Hf₃Na intermetallic (space group Pm3̄m); ML-r2SCAN; energy of formation: 0.26 eV per atom
NbFeRuIr (space group Pmmm), (210) surface; ML-r2SCAN; surface energy: 2.51 J/m²
MgS₁₋ₓSeₓ (x = 0.6875)/InAs₁₋ₓPₓ (x = 0.8125) on a (001) InP substrate; ML-HSE06 + spin-orbit coupling (remark: this method failed a lab check); hole barrier from the first layer into the second: -1.56 eV
strontium tantalum nitride Sr₂TaN₃ (space group Cmc2₁), interstitial N; ML-r²SCAN with HSE06 band edges (remark: further charges may be stable); transition level above valence band (+1/0): 0.78 eV
thallium tantalum selenide TlTa₆Se₈ (space group P6̄), neutral Tl vacancy, in the thallium-rich limit; ML-r2SCAN; defect formation energy: 0.14 eV
vanadium disilicide/H-terminated diamond(111) Schottky contact; ML-r²SCAN with HSE06 band edges (remark: this method failed a lab check); electron barrier: 4.79 eV
CuSTe(100) surface (space group Pbcn); an ML model of the study of adsorption in HSE06 (starting from r²SCAN's structures); adsorption energy of O by HSE06: 2.01 eV
sodium lithium nickel fluoride Na₂LiNi₂F₇ (space group P4̄2₁m); ML-HSE06; electronic permittivity: 2.10